crystal & symmetry & case & method & remark & result \\
\hline
BeTa gate on amorphous HfO$_{2}$, with 7 interfacial O atoms per nm² & - & - & ML-r2SCAN & a learned potential made the glass; this method failed a lab check & eWF 3.82 eV \\
In$_{0.5625}$Al$_{0.4375}$As$_{0.75}$Sb$_{0.25}$/In$_{0.25}$Ga$_{0.75}$As$_{0.25}$Sb$_{0.75}$ grown on InP(001) & - & - & ML-HSE06 with spin–orbit coupling & this method failed a lab check & CBO (In$_{0.25}$Ga$_{0.75}$As$_{0.25}$Sb$_{0.75}$ − In$_{0.5625}$Al$_{0.4375}$As$_{0.75}$Sb$_{0.25}$) 0.05 eV \\
AgFeO2 & R-3m & - & ML-r2SCAN & - & optical dielectric constant calculated with r2SCAN 7.59 \\
C$_{8}$H$_{6}$CrO$_{4}$ & P$\bar{3}$, #147 & - & ML-HSE06 & - & predicted bandgap 4.31 eV \\
Ni & Fm$\bar{3}$m, #225 & Ga as a dilute alloying solute & ML-r2SCAN & - & solution energy relative to the elemental solute -0.98 eV \\
R-3c AlF3(10-14) on C2/m ZnV2O6(001) & - & - & ML-r2SCAN+rVV10 with HSE06 band edges & - & VBO (AlF$_{3}$ − ZnV$_{2}$O$_{6}$) -3.44 eV \\
KBa$_{2}$Cr$_{2}$F$_{11}$ & I4/mmm, #139 & - & ML-r2SCAN+U & - & m$_{e}$* 5.2 m₀ \\
cubic MgAg(100) with an orthorhombic PdGe(011) overlayer, fit 4 & - & - & ML-r2SCAN+rVV10 & this method failed a lab check & work of interfacial separation 2.06 J/m^2 \\
amorphous SiTaON (23.4 at.% Si, 12.1 at.% Ta, 39.3 at.% O and 25.2 at.% N) & - & - & ML-r2SCAN+rVV10 & a learned potential made the glass & density ρ 4.99 g/cm3 \\
MnMoO(PO$_{4}$) & C2/c, #15 & - & ML-HSE06 & - & optical dielectric constant 4.44 \\
In$_{2}$AsP(110)/ScB$_{2}$ interface & - & - & ML-r2SCAN & - & interfacial energy γ 0.94 J/m^2 \\
(11$\bar{2}$0) Ti$_{3}$Co$_{4}$Zn surface & R$\bar{3}$m, #166 & - & ML-RPBE & - & energy of nitrogen adsorption with the revised Perdew–Burke–Ernzerhof (RPBE) functional -1.65 eV \\
Ba$_{3}$RhSe$_{5}$ & P2$_{1}$/m, #11 & - & ML-r2SCAN & - & predicted bandgap 0.00 eV \\
Ca$_{3}$Al$_{9}$Ni$_{4}$Pd$_{2}$ & Cmcm, #63 & - & ML-r2SCAN & - & ω$_{p}$ 3.61 eV \\
HfAu on amorphous ZrO2 & - & - & ML-r2SCAN & a learned potential made the glass & unrelaxed work of adhesion 3.46 J/m^2 \\
C$_{6}$H$_{6}$I$_{2}$Cl$_{2}$O & P$\bar{1}$, #2 & - & ML-r2SCAN+rVV10 & - & B$_{0}$ 10.8 GPa \\
amorphous Se-Si-As (39 at.% Si and 13 at.% As, balance Se) & - & - & ML-r2SCAN+D3 & a learned potential made the glass & formation energy -0.25 eV atom⁻¹ \\
ZnTiN2 & I-42d & (110) surface, from the bulk band edges & ML-r2SCAN & - & ionization potential (IP) 4.75 eV \\
amorphous boron silicon oxide (Si/(B+Si) = 0.29) & - & - & ML-r2SCAN & a learned potential made the glass & total dielectric constant (electronic + ionic) 3.64 \\
amorphous Se-S-Ge (21 at.% S and 10 at.% Ge, balance Se) & - & - & ML-r2SCAN+rVV10 & a learned potential made the glass & E 11.3 GPa \\
amorphous SiO2/HfO2 with an oxide layer of 75% Nb and 25% Li & - & - & ML-r2SCAN & a learned potential made the glass; this method failed a lab check; the HfO2 is largely crystalline & V$_{t}$ shift -0.434 V \\
LaCd$_{3}$As$_{3}$ & P6$_{3}$/mmc, #194 & - & ML-HSE06 & - & predicted bandgap 0.93 eV \\
(100) AgMgGe$_{2}$O$_{6}$ surface & C2/c, #15 & from the bulk band edges & ML-r2SCAN & - & ionization potential (IP) 6.96 eV \\
Bi$_{7}$SbP$_{16}$O$_{48}$ & P$\bar{1}$, #2 & - & ML-r2SCAN+rVV10 & - & B$_{0}$ 48.1 GPa \\
Sn$_{8}$SO$_{7}$ & P$\bar{6}$2m, #189 & - & ML-r2SCAN & - & direction-averaged coefficient of linear thermal expansion (CLTE) at 300 K 14.0 ppm/K \\
InTeCl & P2$_{1}$3, #198 & - & ML-r2SCAN+rVV10 & - & formation energy from the elements -0.81 eV atom⁻¹ \\
(102) CaKSeF surface & P4/nmm, #129 & from the bulk band edges & ML-HSE06 & - & ionization potential (IP) 4.66 eV \\
(001) Sr$_{4}$NiPd$_{3}$B$_{4}$N$_{4}$ surface & P$\bar{4}$2m, #111 & - & ML-r2SCAN & - & surface energy σ 0.75 J/m^2 \\
NiZrO$_{3}$/CaHfO$_{3}$ grown on LaScO$_{3}$(001) & - & - & an ML model of a dielectric-dependent hybrid with spin–orbit coupling & this method failed a lab check & VBO (NiZrO$_{3}$ − CaHfO$_{3}$) 0.55 eV \\
PdRhGe$_{2}$ & Pmn2$_{1}$, #31 & - & ML-r2SCAN & - & ω$_{p}$ 3.88 eV \\
Y$_{23}$Fe$_{8}$SbO$_{48}$ & P1, #1 & - & ML-HSE06, on the structure from r2SCAN+U & - & optical dielectric constant 4.06 \\
Ni(111)–1L-phosphorene interface & - & - & ML-r2SCAN+rVV10 with HSE06 band edges & this method failed a lab check & n-SBH 0.57 eV \\